| crystal | space group | method | ε(0) |
|---|---|---|---|
| Zn2BaSi2O7 | Pmn21 | ML-DFT-r2SCAN | 9.2 |
| orthorhombic TcSrO3 | - | ML-r2SCAN+U and HSE06 | 21.0 |
| GaYO3 | C2/c | ML-DFT-r2SCAN | 12.1 |
| LaB3O6 | Ibam | ML-DFT-r2SCAN | 9.0 |
| PtAgF5 | C2/c | ML-PBEsol+U | 6.03 |
| CaZr2O6 | P-31m | ML-DFT-r2SCAN | 18.5 |
| C12H8Br2N4Ni | P-1 | ML-DFT-r2SCAN | 4.32 |
| Al2P2S | P-3m1 | ML-r2SCANh | 9.0 |
| Zn4SrSe5 | P3m1 | ML-DFT-r2SCAN | 10.3 |
| TeO3 | P21/c | ML-DFT-r2SCAN | 10.8 |
| Ca2MgAs2WO9 | I4/m | ML-DFT-HSE06 | 12.1 |
| HgAgAsS3 | Cc | ML-DFT-r2SCAN | 18.1 |
| YbCl2 | Pbca | ML-r2SCAN and r2SCAN+rVV10 | 8.3 |
| Sn2Li3ClF6 | R-3c | ML-DFT-r2SCAN | 16.1 |
| CdCo3As9H21O37 | P-1 | ML-r2SCAN+U+rVV10 and HSE06 | 6.20 |
| TlCuF4·H2O | C2/c | ML-r2SCAN+U and HSE06 | 10.5 |
| SiO5S | P212121 | ML-DFT-HSE06 | 5.88 |
| SmWN3 | Pna21 | ML-r2SCAN and HSE06 | 56.8 |
| FeMg2H6 | Fm-3m | ML-DFT-r2SCAN | 17.6 |
| MoRuZnYBa4O12 | Pmmn | ML-r2SCAN+U+rVV10, with HSE06's ε∞ | 33.4 |
| WHfBaO6 | P212121 | ML-DFT-r2SCAN | 20.1 |
| Sn3(PO4)2 | C2/c | ML-DFT-r2SCAN | 11.3 |
| AlSrLiF6 | P-31c | ML-r2SCAN and r2SCAN+rVV10 | 6.21 |
| SrMgSn2O6 | R-3 | ML-DFT-r2SCAN | 9.6 |